Predictions of a model fitted to DFT:

orthorhombic diyttrium trisulfide (Y₂S₃) (Pnma); ML-r²SCAN and r²SCAN+rVV10; electronic permittivity 7.01
tetragonal lithium chromium titanium oxide (LiCrTiO₄) (P4₃22); ML-DFT-r2SCAN; mean linear thermal expansion at 300 K 8.1 ppm/K
non-crystalline Ta₀.₅₄Sr₀.₂₆Si₀.₂O₂.₀₁; ML-DFT-r2SCAN (remark: a learned potential made the glass); estimated gap with tail states 3.89 eV
rhombohedral TiSn₂N₄ (R3̄), (101̄0) facet; ML-DFT-r2SCAN; surface energy 1.49 J/m2
Pd (Fm-3m), dilute Ir solute; ML-DFT-r2SCAN; heat of solution from its element 0.46 eV
YAg(100)/Cu₃PSe₄(010) interface; ML-r²SCAN+rVV10 with HSE06 band edges (remark: this method failed a lab check); electron barrier 0.50 eV
non-crystalline Ta₀.₉Sc₀.₁O₂.₄; ML-r²SCAN+rVV10 (remark: a learned potential made the glass); density 7.32 g/cm³
monolayer MoS₂/VN(100); ML-r²SCAN+rVV10; unrelaxed work of separation 0.68 J/m²
orthorhombic Ca₂GeTe₄ (Pnma), (100) facet, from the bulk band edges; ML-r²SCAN+rVV10; ionization energy 5.82 eV
Ca2MgHf (P4/mmm), (101) surface; ML-DFT-r2SCAN; work function 2.96 eV
a-Ti₀.₇₄Zr₀.₁Nb₀.₀₈Ta₀.₀₈; ML-DFT-r2SCAN (remark: a learned potential made the glass; the modulus is about 15% above a fully relaxed glass's); Young's modulus 83 GPa
tetragonal silver thioaluminate (AgAlS₂) (I4̄2d), neutral aluminum vacancy, aluminum chemical potential at its upper limit; ML-DFT-r2SCAN; formation energy 6.20 eV
junction between BaZrO₃ and SrSnO₃ on a (001) BiInO₃ substrate; an ML model of a dielectric-dependent hybrid with spin–orbit coupling (remark: this method failed a lab check); hole barrier from the first layer into the second 0.18 eV
monoclinic lanthanum tungsten nitride (LaWN₃) (P2₁/m), calculated at 300 K; ML-DFT-r2SCAN; isotopically pure lattice thermal conductivity 5.9 W/(m K)
tetragonal AgMg₂GaTe₄ (I4̄2m), substitutional nitrogen impurity at the tellurium site, Δμ at the growth limit of lowest defect ΔHf; ML-r²SCAN+rVV10 with HSE06 band edges (remark: further charges may be stable); formation energy with Fermi level in mid gap 2.30 eV
monoclinic niobium trisulphide (NbS₃) (P2₁/c), substitutional phosphorus impurity at the sulfur site, Δμ at the growth limit of lowest defect ΔHf; ML-r²SCAN+rVV10 with HSE06 band edges (remark: further charges may be stable); formation energy with Fermi level in mid gap 1.17 eV